# Values estimated by a neural network for materials that may not exist

Task: estimate the ML-r2SCAN with HSE06 band edges result for V_Sn in MoO5Sn in No. 119 (at the chemical potential limit most favorable to the defect) (remark: further charges may be stable).
Answer: defect formation energy at mid-gap 6.21 eV

Task: estimate the ML-DFT-PBEsol result for Au3Cu9Ni4Rh2Zn6 in No. 140.
Answer: electron-phonon resistivity at 300 K 9.0 micro-ohm cm

Q: What does ML-DFT-r2SCAN give for the (110) facet of AgO6PtSr2 in No. 14?
A: The work function φ is 5.11 eV.

Task: estimate the ML-DFT-r2SCAN result for the (120) facet of Al2LaSi2 in No. 18.
Answer: r²SCAN ΔE_ads(O) -2.14 eV

Task: estimate the ML-r2SCAN+U result for CeCr2KO8 in No. 164.
Answer: predicted band gap 0.41 eV

Q: What does ML-HSE06 + spin-orbit coupling give for GaSb/In0.125Al0.875As0.1875Sb0.8125 on GaSb(001) (remark: this method failed a lab check)?
A: The valence band offset (GaSb relative to In0.125Al0.875As0.1875Sb0.8125) is 0.47 eV.

Q: What does ML-DFT-HSE06 give for Se_i in Cd3Se4Sr in No. 215 (remark: further charges may be stable)?
A: The (+1/0) CTL above the VBM is 0.38 eV.

Q: What does an ML model of a learned potential give for non-crystalline GeO2-MgO-TiO2 (21 mol% MgO and 16 mol% TiO2, balance GeO2)?
A: The mass density is 3.57 g/cm3.

Q: What does ML-DFT-HSE06 give for Ba7Ga6O18Sr2 in No. 58?
A: The predicted band gap is 4.77 eV.

Q: What does ML-r2SCAN with hybrid band edges give for amorphous Hf0.7Ga0.3O1.85 on Si (remark: a learned potential made the glass; this method failed a lab check)?
A: The conduction band offset (CBO, Hf0.7Ga0.3O1.85 relative to Si) is 1.18 eV.

Task: estimate the ML-DFT-r2SCAN result for C7H13NO8 in No. 4 (temperature: 300).
Answer: average LTC at 300 K excluding isotope scattering, from r2SCAN Boltzmann transport calculations 1.32 W/m-K

Task: estimate the ML-r2SCAN with HSE06's shift result for non-crystalline Al0.76Si0.24OxNy (N/(N+O) = 0.36) (remark: a learned potential made the glass; this method failed a lab check).
Answer: predicted Tauc bandgap E_g 4.88 eV

Q: What does ML-r2SCAN+rVV10 give for the (130) facet of Ba3Bi2In3Sc3Te12 in No. 63?
A: The ionisation energy is 4.25 eV.

Q: What does ML-HSEsol give for HgTi3O7 in Cc?
A: The formation energy per atom is -2.68 eV per atom.

Q: What does ML-HSE06 + spin-orbit coupling give for the MgS1−xSex (x = 0.0625)/ZnxMg1−xSe (x = 0.875) heterojunction, pseudomorphic on Ge(110) (remark: this method failed a lab check)?
A: The valence band offset (MgS0.9375Se0.0625 relative to Zn0.875Mg0.125Se) is -1.41 eV.

Q: What does ML-DFT-r2SCAN give for the (110) facet of Ga4Y in No. 139?
A: The work function φ is 4.01 eV.

Task: estimate the ML-DFT-r2SCAN result for Al7Ca11In15Pt4 in No. 71.
Answer: predicted band gap 0.00 eV

Task: estimate the ML-DFT-PBEsol result for HTaY3 in No. 55.
Answer: predicted band gap 0.00 eV

Task: estimate the ML-DFT-r2SCAN result for the (130) facet of CGa2Ta4 in No. 55.
Answer: work function φ 4.25 eV

Task: estimate the ML-DFT-r2SCAN result for amorphous Se55Mg45 oxynitride with 31% N (remark: a learned potential made the glass).
Answer: predicted band gap including tail states 2.56 eV

Q: What does ML-DFT-r2SCAN give for Bi2S3Sc2Te3 in No. 130?
A: The K_0 is 32.3 GPa.

Task: estimate the ML-DFT-r2SCAN result for AlN(000-1) covered by Mg2Au.
Answer: interfacial energy σ 1.58 J m-2

Task: estimate the ML-r2SCAN+rVV10 with HSE06 band edges result for a cubic CsPbBr3(100)/AlGaN2(100) [wurtzite (11-20)] stack.
Answer: valence band offset (CsPbBr3 relative to AlGaN2) 1.67 eV

Q: What does ML-r2SCAN+rVV10 give for AuCu5K2S10W2 in No. 82?
A: The average LTC at 300 K excluding isotope scattering, from r2SCAN Boltzmann transport calculations is 0.47 W/m-K.

Q: What does ML-DFT-r2SCAN give for Cu with Li in solid solution (650 K)?
A: The free energy change per solute atom on segregation from the bulk to grain boundaries is -0.24 eV.

Task: estimate the ML-r2SCAN+U+rVV10 result for the (100) surface of Fe2GeO4 in Pnma.
Answer: ionisation energy 4.34 eV

Task: estimate the ML-r2SCAN+rVV10 result for RbNbMo2Se6 in P21.
Answer: predicted band gap 1.07 eV

Q: What does ML-r2SCAN+rVV10 with HSE06 band edges give for a Pb(001) coating on ZnO(10−10)?
A: The electron Schottky barrier is -0.05 eV.

Q: What does ML-r2SCAN on a learned potential's paths give for Ru vacancy (V_Ru) diffusion in BaO4Ru in No. 88 (ion charge: 2, path: the easiest)?
A: The migration energy is 1.67 eV.

Q: What does ML-DFT-r2SCAN give for non-crystalline Si0.45La0.3Ta0.25OxNy (N/(N+O) = 0.34) (remark: a learned potential made the glass)?
A: The predicted band gap including tail states is 2.87 eV.

Task: estimate the ML-r2SCAN+rVV10 with HSE06 band edges result for Pb2ZrTiO6(110) [perovskite (100)] with a NdZn(111) overlayer (remark: this method failed a lab check; 4f levels left out).
Answer: electron Schottky barrier 0.31 eV

Task: estimate the ML-r2SCAN+rVV10 with HSE06 band edges result for a TiAl(101) coating on CdF2(111).
Answer: electron Schottky barrier 0.10 eV